Predictions of a model fitted to DFT for materials that may not exist.

1. cubic Ca6HgO8 (space group #225): ML-r2SCAN mass per unit volume 4.32 g/cm³